amorphous La2O3-In2O3-SnO2 (molar ratio 76.4:12.3:11.3); ML-r²SCAN (remark: a learned potential made the glass); low-frequency dielectric constant: 24.4
amorphous N70In17Ge13 oxide; ML-r²SCAN (remark: a learned potential made the glass); low-frequency dielectric constant: 7.9
amorphous B0.38N0.49H0.13 (density 2.559 g/cm³); ML-r²SCAN (remark: a learned potential made the glass); low-frequency dielectric constant: 6.68
amorphous Si34Se34Lu21Te11; ML-r²SCAN (remark: a learned potential made the glass); low-frequency dielectric constant: 12.6
amorphous In74P25Co1 oxide; ML-r²SCAN (remark: a learned potential made the glass); low-frequency dielectric constant: 13.1
amorphous Si70Y25Al5 oxynitride with 10% N; ML-r²SCAN (remark: a learned potential made the glass); low-frequency dielectric constant: 7.8
amorphous Nb0.83Si0.17O2.14N0.19; ML-r²SCAN (remark: a learned potential made the glass); low-frequency dielectric constant: 19.6
amorphous Hf59Ta33Si8 oxide; ML-r²SCAN (remark: a learned potential made the glass); low-frequency dielectric constant: 17.0
amorphous ZnO-Al2O3-In2O3 (molar ratio 78:17.1:4.9); ML-r²SCAN (remark: a learned potential made the glass); low-frequency dielectric constant: 11.3
amorphous Nb37Se33Ta30; ML-r²SCAN (remark: a learned potential made the glass); low-frequency dielectric constant: 18.8
amorphous Al50Si28Y22 oxynitride with 40% N; ML-r²SCAN (remark: a learned potential made the glass); low-frequency dielectric constant: 11.2
amorphous HfO2-SiO2-Y2O3-La2O3 (molar ratio 59.7:29.8:6.1:4.4); ML-r²SCAN (remark: a learned potential made the glass); low-frequency dielectric constant: 14.5
amorphous Ta2O5-Y2O3 (molar ratio 68:32); ML-r²SCAN (remark: a learned potential made the glass); low-frequency dielectric constant: 18.8
amorphous Si0.73Mg0.11Zr0.1B0.06O1.35N0.34; ML-r²SCAN (remark: a learned potential made the glass); low-frequency dielectric constant: 6.44
amorphous Mo54Pb46 oxide; ML-r²SCAN (remark: a learned potential made the glass); low-frequency dielectric constant: 18.6
amorphous SiO2-Al2O3 (molar ratio 91.3:8.7); ML-r²SCAN (remark: a learned potential made the glass); low-frequency dielectric constant: 4.15
amorphous Sc2O3-HfO2 (molar ratio 35.1:64.9); ML-r²SCAN (remark: a learned potential made the glass); low-frequency dielectric constant: 20.1
amorphous Ge43Si16Se23S18; ML-r²SCAN (remark: a learned potential made the glass); low-frequency dielectric constant: 14.6
amorphous Se49Ge45Si6; ML-r²SCAN (remark: a learned potential made the glass); low-frequency dielectric constant: 18.4
amorphous Ni85Si11Nb4 oxide; ML-r²SCAN (remark: a learned potential made the glass); low-frequency dielectric constant: 11.6
amorphous Si0.94Y0.06O0.98N0.66; ML-r²SCAN (remark: a learned potential made the glass); low-frequency dielectric constant: 6.44
amorphous Y67Hf26Zr7 oxynitride with 30% N; ML-r²SCAN (remark: a learned potential made the glass); low-frequency dielectric constant: 21.2
amorphous Si50La37Fe13 oxide; ML-r²SCAN (remark: a learned potential made the glass); low-frequency dielectric constant: 12.4
amorphous Se51Ge30S19; ML-r²SCAN (remark: a learned potential made the glass); low-frequency dielectric constant: 7.30
amorphous HfO2-Ta2O5-Al2O3 (molar ratio 72.6:24.8:2.5); ML-r²SCAN (remark: a learned potential made the glass); low-frequency dielectric constant: 18.3
amorphous In49Al32Zr19 oxide; ML-r²SCAN (remark: a learned potential made the glass); low-frequency dielectric constant: 15.1
amorphous Te55Ge19Si15Sb11; ML-r²SCAN (remark: a learned potential made the glass); low-frequency dielectric constant: 21.5
amorphous Y71W19Sr10 oxide; ML-r²SCAN (remark: a learned potential made the glass); low-frequency dielectric constant: 17.5
amorphous Sb61Te39; ML-r²SCAN (remark: a learned potential made the glass); low-frequency dielectric constant: 41.8
amorphous Ga44Sn39In17 oxide; ML-r²SCAN (remark: a learned potential made the glass); low-frequency dielectric constant: 13.8
amorphous WO3-In2O3-SnO2 (molar ratio 48.8:22:29.3); ML-r²SCAN (remark: a learned potential made the glass); low-frequency dielectric constant: 13.5
amorphous Ge37As33In21Sn9; ML-r²SCAN (remark: a learned potential made the glass); low-frequency dielectric constant: 26.4